Estimated by a model fitted to DFT

ThNi2 (10-11) covered by TiSi2 (010) [Cmcm] by ML-predicted r2SCAN+rVV10 -> work of interfacial separation 3.7 J m-2
Ir (100) covered by Ba3SnO (100) by ML-predicted r2SCAN+rVV10 -> work of interfacial separation 3 J m-2